Within ML-r²SCAN, Pd8InSe2 in Cm is found to have an elastic stiffness C13 of 106 GPa.
Within ML-r²SCAN, monoclinic BaMg6Si2 in #12 is found to have an elastic stiffness C13 of 23 GPa.
Within ML-r²SCAN, hexagonal BaRh6GeSb3 in #187 is found to have an elastic stiffness C13 of 119 GPa.
Within ML-r²SCAN, hexagonal Zr2Co12As7 in #174 is found to have an elastic stiffness C13 of 129 GPa.